ML estimates for known or invented materials.

* Ca10Zn5Cu5Sn2 in I41md: ML-r²SCAN shear modulus 21 GPa